Surrogate-model predictions

Crystal; Case; Method; Remark; Transition level (1+/1-) above Ev [eV]
baddeleyite-type HfO2; beryllium–sodium complex (Be_Hf–Na_i); ML-estimated HSE06; shallow levels aren't counted; 1.15